Machine-learning estimates, not calculations

Formula & Symmetry & System & Theory & Remark & Result \\
\hline
monoclinic HfO2 & - & Be_Hf-Be_Hf pair & ML-HSE06 & shallow levels aren't counted & transition level above valence band (-2/-4) 2.27 eV \\
zinc-blende GaSb & F-43m & Ti on Ga's site next to Y on Ga's site & ML-estimated HSE06 & - & binding energy when E_F lies at mid-gap 0.05 eV \\
4H-SiC & P63mc & complex of an As atom occupying a Si site and a Fe atom at an interstitial site & estimated HSE06 & - & neutral-state association energy 0.13 eV \\
zircon, ZrSiO4 & - & Br in interstitial configuration [-1] & surrogate r2SCAN & - & migration barrier 0.15 eV \\
monoclinic ZrO2 & - & La on Zr's site next to interstitial Co & estimated HSE06 & shallow levels aren't counted & +3/+2 ionization level above the VBM 0.28 eV \\
corundum (Al2O3) & - & Te_O-Zn_Al complex & ML-estimated HSE06 & - & neutral complex dissociation energy 2.22 eV \\
bixbyite Sc2O3 & - & Al_Sc substitutional defect immediately neighbouring the C interstitial & surrogate HSE06 & shallow levels aren't counted & position of the -1/-2 level above the VBM 4.13 eV \\
diamond cubic Si & Fd-3m & Co atom at an interstitial site beside Sb substituting for Si & ML-predicted HSE06 & - & pair binding energy for a Fermi level at the conduction band's bottom 0.06 eV \\
zinc-blende InP & - & nearest-neighbor pair of Ga at a P site and an As atom occupying a P site & ML-HSE06 & - & energy released by the reaction As_P(0) + Ga_P(+2) → As_P–Ga_P(+2) 0.23 eV \\
beta-Si3N4 & - & Na on Si's site next to interstitial Na & ML-predicted HSE06 & - & pair binding energy at total charge 0 1.52 eV \\
Ge & Fd-3m & migration of interstitial C, diamond-cubic, charge +2 & ML-predicted r2SCAN & - & hopping barrier for long-range diffusion 0.65 eV \\
rhombohedral LaAlO3 & - & nearest-neighbour pair of a single W atom replacing La and Re on the La sublattice & surrogate HSE06 & - & binding energy (attraction positive) for Re_La(0) + W_La(0) → Re_La–W_La(0) 1.05 eV \\
wurtzite ZnO & - & Sn_Zn-Zn_i pair & ML-predicted HSE06 & shallow levels aren't counted & distance of the +4/+2 level below the conduction band 1.08 eV \\
crystalline InGaZnO4, with Ga and Zn ordered in rows & - & nearest-neighbor pair of substitutional tungsten on the indium sublattice and gallium at a zinc site & ML-estimated HSE06 & - & pair binding energy (Ga_Zn(+1) + W_In(+2) → Ga_Zn–W_In(+3)) -0.62 eV \\
tetragonal rutile SnO2 & - & Ge on Sn's site next to Zn on Sn's site & ML-predicted HSE06 & shallow levels aren't counted & ε(+1/0) − E_V 0.48 eV \\
bixbyite Y2O3 & - & Na_Y-C_i pair & ML-HSE06 & shallow levels aren't counted & transition level above valence band (-3/-4) 4.76 eV \\
BN & F-43m & substitutional germanium on the boron sublattice next to iodine on the nitrogen site & ML-predicted HSE06 & - & binding energy of the pair in charge state -1 1.85 eV \\
Ga2O3 & C2/m & Co atom at an interstitial site in the +2 charge state, β-phase & ML-estimated r2SCAN & - & migration energy 0.32 eV \\
bixbyite In2O3 & - & complex of an As_In substitution and sulfur at an oxygen site & estimated HSE06 & - & pair binding energy at total charge +6 -1.23 eV \\
wurtzite GaN & - & B-on-Ga substitution directly beside the Co interstitial & surrogate HSE06 & - & complex binding energy for total charge +2 0.95 eV \\
wurtzite BeO & - & mobile interstitial Cu carrying total charge +2 & ML-predicted r2SCAN & - & migration energy 0.84 eV \\
zinc-blende ZnS & - & N atom at an interstitial site [-3] & surrogate HSE06 & - & long-range migration barrier 1.7 eV \\
zircon-type HfSiO4 & - & B substituting for Si and Cl substituting for O on neighbouring sites & estimated HSE06 & shallow levels aren't counted & E(0/-2) − E_VBM 6.79 eV \\
HfZrO4 & Pc & substitutional Lu on the Zr site directly beside Na at an interstitial site, an ordered alloy & ML-estimated HSE06 & - & binding energy in the neutral charge state 4.98 eV \\
rutile GeO2 & - & nearest-neighbor pair of a Li atom at an interstitial site and C at an O site & ML-estimated HSE06 & shallow levels aren't counted & ε(+7/+5) referenced to the valence band edge 0.47 eV \\
α-quartz SiO2 & P3221 & Nb on the Si site beside F replacing an O atom & estimated HSE06 & shallow levels aren't counted & transition level below conduction band (0/-1) 1.92 eV \\
sinoite (Si2N2O) & - & Re_Si-Se_O pair & estimated HSE06 & - & binding energy of the complex formed via Re_Si(+2) + Se_O(0) → Re_Si–Se_O(+2) 1.09 eV \\
ceria (CeO2) & - & Cd_Ce-Ga_Ce complex & surrogate HSE06 & - & charge-neutral pair binding energy 0.96 eV \\
MgO & Fm-3m & Re_Mg-Ti_Mg complex & ML-estimated HSE06 & - & binding energy (positive if they attract) (between neutral defects) 0.55 eV \\
anatase TiO2 & I41/amd & Mg_Ti-Zr_Ti pair & surrogate HSE06 & - & binding energy (positive if they attract) (Mg_Ti(+1) + Zr_Ti(0) → Mg_Ti–Zr_Ti(+1)) 0.07 eV \\
fluorite CaF2 & - & C on F's site next to a vacancy of Ca & ML-estimated HSE06 & shallow levels aren't counted & ε(-3/-4) − E_V 7.4 eV \\
2H-WSe2 & P63/mmc & Ga in place of one W atom next to substitutional N on the Se sublattice & ML-HSE06 & - & binding energy (positive if they attract) (Ga_W(-1) + N_Se(-1) → Ga_W–N_Se(-2)) -0.24 eV \\